# Neural-network predictions for real and hypothetical materials (not calculations)

Ce₂FeRh₃ [R3̄m, #166], V_Fe⁰, Fe-rich by ML-r²SCAN -> defect formation energy 1.26 eV
Y3Sc2AgS4 [I4/m], neutral Ag vacancy, Ag-rich by ML-r2SCAN+rVV10 -> defect formation energy 0.45 eV
Sr5CaRu3H18 [P3m1], neutral Ca vacancy, Ca-rich by ML-r²SCAN -> defect formation energy 4.81 eV
Zr₈Co₂Rh [C2/m, #12], V_Co⁰, Co-rich by ML-r²SCAN -> defect formation energy 1.56 eV
SrY₂O₄ [Pnma, #62], V_O⁰, O-rich by ML-r²SCAN -> defect formation energy 7.13 eV
CaAu₅Al [I4̄m2, #119], V_Ca⁰, Ca-rich by ML-r²SCAN -> defect formation energy 3.14 eV
Ag2MgSiTe4 [I-42m], neutral Ag vacancy, Ag-rich by ML-r2SCAN+rVV10 -> defect formation energy 0.28 eV
CsIn₃Cu₂S₆ [P3̄m1, #164], V_Cu⁰, Cu-rich by ML-r2SCAN+rVV10 -> defect formation energy 0.61 eV
Ca₃Ni₈Mn [R3̄m, #166], V_Mn⁰, Mn-rich by ML-r²SCAN -> defect formation energy 1.44 eV
UBeO4 [Pbam], neutral Be vacancy, Be-rich by ML-r²SCAN -> defect formation energy 8.22 eV
LiReO₄ [P1, #1], V_Li⁰, Li-rich by ML-r²SCAN -> defect formation energy 6.22 eV
Ni₁₅Ag₂Cd₂Sb [P3̄m1, #164], V_Cd⁰, Cd-rich by ML-r2SCAN+rVV10 -> defect formation energy 1.40 eV